Gd3FeCu15Si8Sn (space group P-43m) was studied in ML-r2SCAN meta-GGA, where its modulus of rigidity (G) equals 62 GPa.

Within ML-r2SCAN meta-GGA, Zr2ScAu6 (space group P6/mmm) is found to have a modulus of rigidity (G) of 45.8 GPa.

Within ML-r2SCAN meta-GGA, Tl2SbF7 (space group P-1) is found to have a modulus of rigidity (G) of 6.5 GPa.

Ag2HgSI2 (space group Cmc21) was studied in ML-r2SCAN meta-GGA, where its modulus of rigidity (G) equals 6.0 GPa.

Within ML-r2SCAN+rVV10, Cu2HgSiTe3Sb (space group Pmn21) is found to have a modulus of rigidity (G) of 21.0 GPa.

Within ML-r2SCAN meta-GGA, Y2Ru2Si2B (space group R-3m) is found to have a modulus of rigidity (G) of 62 GPa.

Within ML-r2SCAN meta-GGA, Cu2Hf2O5 (space group P-1) is found to have a modulus of rigidity (G) of 39.1 GPa.

TiMn5Rh6 (space group Cmmm) was studied in ML-r2SCAN meta-GGA, where its modulus of rigidity (G) equals 94 GPa.

CaTaN2 (space group R-3m) was studied in ML-r2SCAN meta-GGA, where its modulus of rigidity (G) equals 158 GPa.

Within ML-r2SCAN+rVV10, CaCrTeO6 (space group P-31c) is found to have a modulus of rigidity (G) of 56 GPa.

Hf6NS (space group Amm2) was studied in ML-r2SCAN meta-GGA, where its modulus of rigidity (G) equals 80 GPa.

Within ML-DFT (PBEsol), Ba4Zn (space group I4/mmm) is found to have a modulus of rigidity (G) of 7.6 GPa.